Approximate values from a learned model (not calculations).

* Y<sub>2</sub>Ni<sub>5</sub>Ca [Immm], (001) surface: ML-r²SCAN surface energy per unit area 1.05 J/m^2
* ZrCuSi metallic glass (atomic ratio Zr:Cu:Si = 68:4:28): ML-r²SCAN (remark: a learned potential made the glass) formation energy E<sub>f</sub> -0.46 eV/atom
* BiLi<sub>4</sub>Si<sub>2</sub>S<sub>2</sub> [P-3m1]: ML-HSE estimated band-gap energy 0.17 eV
* VHf<sub>4</sub>N<sub>7</sub> [C2/c], manganese dopant on a vanadium site (Mn<sub>V</sub>): ML-DD-RSH-CAM (remark: further charges may be stable) (0/1-) defect level above the top of the valence band 0.80 eV
* TaPt3 on GaSb(110): ML-r2SCAN with HSE06 band edges (remark: this method failed a lab check) n-SBH 0.34 eV
* ZnCo<sub>4</sub>Al<sub>3</sub>Ge<sub>3</sub>Sb [C2]: ML-r²SCAN estimated band-gap energy 0.00 eV
* Fe3Si on Si(001), with segregated Bi: ML-r2SCAN with HSE06 band edges (remark: this method failed a lab check) n-SBH 0.42 eV
* Hf<sub>8</sub>AuMg<sub>15</sub>O<sub>32</sub> [P1]: ML-r²SCAN bulk modulus K 137 GPa
* InAs/InAs<sub>1−x</sub>P<sub>x</sub> (x = 0.1875) interface, (001) orientation, at the in-plane lattice constant of InP: ML-HSE06 + spin-orbit coupling (remark: this method failed a lab check) ΔE<sub>v</sub> (first layer relative to the second layer) 0.10 eV
* CaYPd2In4 [Amm2]: ML-r²SCAN plasma frequency ω<sub>p</sub> 4.18 eV
* Cd<sub>2</sub>SiTe<sub>4</sub> [Pc]: ML-r2SCAN+D4 shear modulus 14.2 GPa
* GaLa<sub>6</sub>O<sub>6</sub>N<sub>3</sub> [R-3c], temperature: 300: ML-r²SCAN average lattice thermal conductivity κ<sub>L</sub> at 300 K without isotope scattering (Boltzmann transport equation, r2SCAN) 2.62 W/(m·K)
* trichlorosulfonium tetrachloroaluminate [Pc], beryllium dopant on an aluminum site (Be<sub>Al</sub>): an ML model of the study of a defect (r2SCAN+rVV10, against HSE06's band edges) (remark: further charges may be stable) energy of formation of the defect with the Fermi energy at the gap centre, in the growth limit that favours it 0.68 eV
* GaAu<sub>6</sub>Ge [P-1]: ML-r²SCAN ΔE<sub>f</sub> 0.01 eV/atom
* TiO<sub>2</sub>(100) [P4<sub>2</sub>/mnm]/monoclinic Ta<sub>2</sub>O<sub>5</sub>(110) junction: ML-r2SCAN+rVV10 (remark: this method failed a lab check) work of separation 0.87 J/m^2
* Sc<sub>4</sub>Y<sub>5</sub>Hf<sub>2</sub>P<sub>4</sub> [R-3m], (10-17) surface: ML-GGA-PBEsol WF 3.26 eV